Predictions of a model fitted to DFT for possibly hypothetical materials (not calculations).

At the ML-r²SCAN, quasi-harmonic to first order level, hexagonal BeO [P6₃/mmc, No. 194] shows a r2SCAN-calculated average linear thermal expansivity at room temperature of 6 ×10⁻⁶ K⁻¹.